Estimated by a model fitted to DFT

film of cubic Co2FeGa(100) on cubic cesium chloride (110); ML-r2SCAN+rVV10 (remark: this method failed a lab check: work of separation); interfacial work of separation: 0.44 J m⁻²
film of tetragonal tungsten disilicide (110) on tetragonal dinickel boride (101); ML-r2SCAN+rVV10; interfacial work of separation: 4.25 J m⁻²